Compound  Space group  Method  Remark  Result
TiCuGaGe (001)  No. 47  ML-r2SCAN  -  surface formation energy 1.3 J/m²
amorphous Sc50Si43La7 oxide  -  ML-r2SCAN  a learned potential made the glass  E$_{form}$ -3.3 eV per atom